Machine-learning estimates, not calculations

a film of TiIr3(110) on TaRu(101) was studied in ML-r²SCAN+rVV10, where its ideal work of separation equals 5.63 J/m².
Within ML-r²SCAN+rVV10, a film of Rh2P(110) on ZrN(100) is found to have an ideal work of separation of 2.52 J/m².
a film of K2Pt(111) on CaF2(111) was studied in ML-r²SCAN+rVV10, where its ideal work of separation equals 0.27 J/m².
Within ML-r²SCAN+rVV10, a film of RbLaO2(10-14) on hexagonal GaN(11-20) is found to have an ideal work of separation of 1.58 J/m².
a film of Pd3Sn(100) on LaTe(100) was studied in ML-r²SCAN+rVV10, where its ideal work of separation equals 2.61 J/m².
a film of YZn(111) on HfTe2(0001) was studied in ML-r²SCAN+rVV10, where its ideal work of separation equals 1.29 J/m².
a film of YMg(100) on KMgF3(110) was studied in ML-r²SCAN+rVV10 (remark: this method failed a lab check: work of separation), where its ideal work of separation equals 1.04 J/m².
a film of trigonal SiO2(10-10) on Rb2S(111) was studied in ML-r²SCAN+rVV10, where its ideal work of separation equals 1.06 J/m².
Within ML-r²SCAN+rVV10, P63/mmc Mo2GaC(0001) on P63/mmc YSF(10-10) (remark: this method failed a lab check: work of separation) is found to have an ideal work of separation of 1.46 J/m².
Within ML-r²SCAN+rVV10, I4/mmm OsAl2(001) on R-3m KPrS2(10-14) is found to have an ideal work of separation of 0.8 J/m².
Within ML-r²SCAN+rVV10, a film of YB2(10-11) on PaN(111) is found to have an ideal work of separation of 2.78 J/m².
I4/mmm WSi2(110) on Fm-3m Ag(111) was studied in ML-r²SCAN+rVV10, where its ideal work of separation equals 2.34 J/m².